intermetallic IrIn₂Sn (Cmcm) / ML-DFT-r2SCAN / imaginary permittivity ε″ at 633 nm: 26
barium lanthanum uranium oxide (Ba₃La₂UO₉) (P3̄m1) / ML-r2SCAN shifted to the HSE06 gap / index of refraction n for 589 nm light: 2.0